A fitted model's guesses for materials that may not exist (not calculations).

MgMoO4 (space group C2/m), Cl on O's site by ML-HSE06 hybrid DFT (remark: further charges may be stable) → acceptor level (0/−1) above Ev 4.9 eV
Pnma TiSi(210) on P4mm BaTiO3(100) by ML-r2SCAN+rVV10 (remark: this method failed a lab check) → interfacial work of separation 1.6 J/m^2
Nd2NiGeO6 (space group P21/c) by ML-HSE06 hybrid DFT → optical permittivity ε_opt 4.3
As in Cu at 650 K by ML-r2SCAN meta-GGA → GB segregation free energy -0.6 eV
Mg3O2S (space group C2/c) by ML-r2SCAN+rVV10 → effective mass (holes) 1.4 mₑ
C17H12F4O (space group P-1) by ML-r2SCAN+rVV10 → electron band mass 7 mₑ
TaLi5O5 (space group C2/m) by ML-r2SCAN meta-GGA → electron band mass 1.0 mₑ
La2PbTeO8 (space group P-1) by ML-r2SCAN meta-GGA (remark: without LO-TO splitting) → maximum zone-center phonon frequency (no LO-TO splitting) 699 cm^-1
Sc2PdBaO6 (space group P63/mcm) by ML-r2SCAN+rVV10 → electron band mass 5 mₑ
TaTi2O2N3 (space group Cmcm), point defect Va_{O} by ML-HSE06 hybrid DFT (remark: further charges may be stable) → donor level (+1/0) above Ev 2.4 eV
TbFBr2 (space group C2/m) by ML-r2SCAN, averaged at 300 K, over all directions → average hole effective mass 1.8 mₑ
SnCuYSe3 (space group P21/m) by ML-r2SCAN+rVV10 → electron band mass 0.6 mₑ